| Compound | Symmetry | System | Theory | Remark | Result |
|---|---|---|---|---|---|
| Sr3ScS5 | #193 | - | ML-DFT-r2SCAN | - | formation enthalpy -2.15 eV atom⁻¹ |
| GaAs/In0.125Ga0.875P heterostructure (substrate: AlAs0.8125Sb0.1875(001)) | - | - | ML-HSE06 + SOC | this method failed a lab check | Ev(first layer) - Ev(second layer) 0.27 eV |
| SrBiO2F | P21/m | - | ML-r²SCAN+rVV10 | - | estimated band gap 3.23 eV |
| MgAl2SiAs4 | #26 | (102)-oriented surface | ML-DFT-r2SCAN | - | ionisation energy 5.39 eV |
| C4H12CoO9 | #9 | - | ML-r²SCAN+U+rVV10 | - | shear modulus μ 12.0 GPa |
| Na6ScNb3Si6O24 | #1 | neutral oxygen monovacancy (V_O), O-rich conditions | ML-DFT-r2SCAN | - | defect formation energy 5.66 eV |
| Pn-3m Cu2O(111) deposited on P21/c CaTiSiO5(100) | - | - | ML-r²SCAN+rVV10 | this method failed a lab check | ideal work of separation 1.09 J m⁻² |
| ScB5S9 | P-3 | - | ML-rev-vdW-DF2 | - | estimated band gap 1.57 eV |